Surrogate-model predictions for possibly hypothetical materials:

Calculations on a CuSeTe(101) slab [Pnma, orthorhombic] with ML-RPBE yield an adsorption energy of H by RPBE of 0.16 eV.
Calculations on an ordered Ge0.2Sn0.8Ni3(115) slab [P4/mmm, tetragonal] with ML-RPBE yield an adsorption energy of OH by RPBE of -0.13 eV.
Calculations on an In2PtTe5(31-1) slab [C2/m, monoclinic] with ML-RPBE yield an adsorption energy of H by RPBE of 0.22 eV.
Calculations on a LiNbNiO4(110) slab [P4322, tetragonal] with ML-RPBE yield an adsorption energy of CO by RPBE of -0.35 eV.
With ML-RPBE, we obtain for a P4Y3(010) slab [Cmcm, orthorhombic] an adsorption energy of O by RPBE of -1.02 eV.
With an ML model of the study of adsorption in HSE06+D4 (starting from r2SCAN's structures), we obtain for an ordered Sn0.25Ge0.75O2(011) slab [Immm, orthorhombic] an adsorption energy of OH by HSE06+D4 of 1.75 eV.
With an ML model of the study of adsorption in HSE06+D4 (starting from r2SCAN's structures), we obtain for a CaGeIr(101) slab [Pnma, orthorhombic] an adsorption energy of O by HSE06+D4 of -0.64 eV.
With ML-RPBE, we obtain for the (210) surface of Sr4Zr3GeBiAs6 [P4/mmm] an adsorption energy of CO by RPBE of -0.83 eV.
Calculations on an AuMn2Pd(110) slab [P-3m1, trigonal] with an ML model of the study of adsorption in HSE06 (starting from r2SCAN's structures) yield an adsorption energy of NH3 by HSE06 of -0.75 eV.
Calculations on the (10-12) surface of Ru7Si3 [P63mc] with ML-RPBE yield an adsorption energy of COOH by RPBE of -1.10 eV.
Calculations on an In6MoSTe16(110) slab [Cc, monoclinic] with ML-RPBE yield an adsorption energy of H by RPBE of 0.16 eV.
Calculations on the (11-1) surface of SrPt2S4 [P21/m] with ML-r2SCAN yield an adsorption energy of CO by r2SCAN of -1.29 eV.
With ML-RPBE, we obtain for a Nd2O4Sn(001) slab [Pnma, orthorhombic] an adsorption energy of O by RPBE of 1.32 eV.
Calculations on a B2Fe(10-11) slab [P6/mmm, hexagonal] with ML-RPBE yield an adsorption energy of H by RPBE of -0.26 eV.
With an ML model of the study of adsorption in HSE06 (starting from r2SCAN's structures), we obtain for the (01-12) surface of Sc3ZrC2S2 [P3m1] an adsorption energy of CO by HSE06 of -1.69 eV.
Calculations on a Pt2ScSi(130) slab [Cmcm, orthorhombic] with an ML model of the study of adsorption in HSE06 (starting from r2SCAN's structures) yield an adsorption energy of CO by HSE06 of -1.28 eV.
Calculations on a BFe15Pd44(112) slab [P4/m, tetragonal] with ML-RPBE yield an adsorption energy of CH3 by RPBE of 0.72 eV.
With an ML model of the study of adsorption in HSE06+D4 (starting from r2SCAN's structures), we obtain for the (210) surface of ThCr2Al [Pmma] an adsorption energy of H by HSE06+D4 of -1.00 eV.
Calculations on a LaRuSb(100) slab [F-43m, cubic] with ML-r2SCAN yield an adsorption energy of S by r2SCAN of -2.18 eV.
Calculations on a Hf3Sn(130) slab [P42/n, tetragonal] with ML-RPBE yield an adsorption energy of H by RPBE of -1.07 eV.
With an ML model of the study of adsorption in HSE06+D4 (starting from r2SCAN's structures), we obtain for a PdTc(130) slab [Cmcm, orthorhombic] an adsorption energy of S by HSE06+D4 of -2.63 eV.
Calculations on the (010) surface of Ta4ReMn3 [Pmmm] with an ML model of the study of adsorption in HSE06 (starting from r2SCAN's structures) yield an adsorption energy of H by HSE06 of -1.20 eV.
Calculations on the (011) surface of NiRh3Ge4 [Pm] with ML-RPBE yield an adsorption energy of H by RPBE of -0.15 eV.
With ML-BEEF-vdW, on RPBE's structures, we obtain for a Fe3Si4(31-3) slab [C2/m, monoclinic] an adsorption energy of H by BEEF-vdW of -0.35 eV.